Machine-learning estimates, not calculations

Fe on Hf's site next to interstitial H in monoclinic HfO2 (P21/c) was studied in estimated HSE06 (remark: shallow levels aren't counted), where its (+/0) level relative to the valence band maximum equals 0.86 eV.